{"compound": "LiTlBa2Cu4W2O8(PO4)4", "space_group": "R3", "method": "ML-r²SCAN+rVV10", "predicted band-gap energy [eV]": 1.4}
{"compound": "Si1−xGex (x = 0.875)/In0.3125Al0.6875As0.25P0.75 heterojunction on InP(110)", "method": "ML-HSE06+SOC", "remark": "this method failed a lab check", "conduction band offset of In0.3125Al0.6875As0.25P0.75 with respect to Si0.125Ge0.875 [eV]": 0.5}
{"compound": "orthorhombic Cu3Cs2O4", "space_group": "Pmmm", "method": "ML-DFT-r2SCAN", "G-modulus [GPa]": 18}
{"compound": "AgNbNi2", "space_group": "P4/mmm", "method": "ML-DFT-r2SCAN", "bare plasma frequency ωpl [eV]": 5.4}
{"compound": "Sm on β-Ga2O3(010)", "method": "ML-r²SCAN with HSE06 band edges", "remark": "this method failed a lab check; 4f levels left out", "electron injection barrier [eV]": 0.1}
{"compound": "cubic Ag3Cu9Sb4", "space_group": "Fm-3m", "system": "(110) surface plane", "method": "ML-DFT-PBEsol", "E_vac − EF [eV]": 4.6}
{"compound": "trigonal Ca2GeSi2", "space_group": "P-3m1", "method": "ML-r²SCAN+rVV10", "K0 [GPa]": 56}
{"compound": "Tl(0001)/monolayer phosphorene junction", "method": "ML-r²SCAN+rVV10 with HSE06 band edges", "remark": "this method failed a lab check", "electron injection barrier [eV]": 0.3}